Machine-learning estimates, not calculations

ML-HSE06 predicts that the O_i–Ag_Si pair in diamond cubic Si (remark: shallow levels aren't counted) has a transition level above valence band (+1/0) of 0.3 eV.
surrogate HSE06 gives the Mn_i–V_O pair in beta-Ga2O3 (No. 12) (remark: shallow levels aren't counted) a transition level above valence band (+1/0) of 3.62 eV.
estimated HSE06 predicts that the Li_i–Mg_Al pair in alpha-Al2O3 (remark: shallow levels aren't counted) has a transition level above valence band (+2/+1) of 0.06 eV.
estimated HSE06 gives the W_Hf–Se_O pair in ferroelectric orthorhombic HfO2 a binding energy (positive if they attract) (between neutral defects) of 0.72 eV.
ML-estimated HSE06 predicts that the Ti_C–Ge_C pair in cubic diamond (C) has a binding energy (positive if they attract) (Ge_C(0) + Ti_C(-1) → Ge_C–Ti_C(-1)) of -1.2 eV.
surrogate r²SCAN gives Sn migration by the interstitial mechanism in WSe2 (P63/mmc) (bulk 2H, charge +1) a migration barrier of 1.32 eV.
estimated HSE06 gives the Nb_Ga–Ge_Ga pair in wurtzite GaN a binding energy (positive if they attract) (between neutral defects) of 0.08 eV.
ML-predicted HSE06 gives the Mn_i–Ga_N pair in wurtzite AlN (remark: shallow levels aren't counted) a transition level above valence band (+6/+5) of 0.03 eV.
ML-HSE06 gives the F_i–Co_i pair in 3C-SiC (No. 216) (remark: shallow levels aren't counted) a transition level below conduction band (+1/0) of 0.95 eV.
surrogate HSE06 predicts that the F_i–Ca_Zn pair in wurtzite ZnO has a binding energy (positive if they attract) (Ca_Zn(0) + F_i(0) → Ca_Zn–F_i(0)) of 0.59 eV.
ML-predicted HSE06 gives Ta on Zr's site next to W on Zr's site in monoclinic ZrO2 (P21/c) a binding energy (positive if they attract) (Ta_Zr(+1) + W_Zr(0) → Ta_Zr–W_Zr(+1)) of 0.08 eV.
ML-predicted HSE06 gives Zr on Sc's site next to interstitial H in cubic Sc2O3 (Ia-3) a binding energy (positive if they attract) (Zr_Sc(+1) + H_i(-1) → Zr_Sc–H_i(0)) of 0.56 eV.
ML-estimated r²SCAN gives interstitial Ga diffusion in cubic CaF2 (No. 225) (fluorite-type, +3 charge state) a migration barrier of 1.88 eV.
surrogate HSE06 predicts that interstitial vanadium neighboring Sc substituting for Si in α-quartz SiO2 (remark: shallow levels aren't counted) has a transition level below conduction band (+1/0) of 3.37 eV.
ML-estimated HSE06 gives Ca on Ti's site next to La on Ti's site in anatase TiO2 (I41/amd) a binding energy (positive if they attract) (Ca_Ti(0) + La_Ti(+1) → Ca_Ti–La_Ti(+1)) of 0.47 eV.
ML-estimated HSE06 predicts that the O_i–N_O pair in monoclinic ordered Hf0.5Zr0.5O2 (No. 7) (an ordered alloy) (remark: shallow levels aren't counted) has a transition level above valence band (+3/+2) of 1.83 eV.
ML-r²SCAN gives Ag migration by the vacancy mechanism in TaN (P-6m2) (WC-type, on N's site, paired with a vacancy of N) a migration barrier of 5.06 eV.
estimated r²SCAN predicts that interstitial S diffusion in rhombohedral LiTaO3 (No. 161) (rhombohedral, neutral) has a migration barrier of 0.78 eV.
estimated HSE06 predicts that the F_i–B_In pair in ZB InP has a binding energy (positive if they attract) (B_In(0) + F_i(-1) → B_In–F_i(-1)) of 0.1 eV.
ML-estimated HSE06 predicts that the O_S–Br_S pair in 2H-WS2 has a binding energy (positive if they attract) (between neutral defects) of 0.09 eV.
ML-predicted HSE06 predicts that C on O's site next to La on Sr's site in tetragonal SrTiO3 (I4/mcm) (remark: shallow levels aren't counted) has a transition level above valence band (+5/+1) of 2.58 eV.
surrogate HSE06 predicts that the Ni_Mg–Ga_O pair in periclase (MgO) has a binding energy (positive if they attract) (between neutral defects) of 1.46 eV.
estimated HSE06 gives the Sn_Al–Se_As pair in cubic AlAs a binding energy (positive if they attract) (Se_As(+1) + Sn_Al(+1) → Se_As–Sn_Al(+2)) of -0.5 eV.
estimated HSE06 gives the Ti_La–Ti_La pair in rhombohedral perovskite LaAlO3 (remark: shallow levels aren't counted) a transition level above valence band (0/-1) of 4.4 eV.
estimated HSE06 predicts that the Li_i–F_As pair in zinc-blende GaAs has a binding energy (positive if they attract) (F_As(0) + Li_i(+1) → F_As–Li_i(+1)) of 0.53 eV.